Within ML-r²SCAN+D4, GaCl₃ [P6₃/mmc, No. 194] is found to have a mean atomic volume of 26.4 Å³/atom. Within ML-r²SCAN+U, Ho8Ti7O28(NO4) [I222] is found to have a mean atomic volume of 11.9 Å³/atom.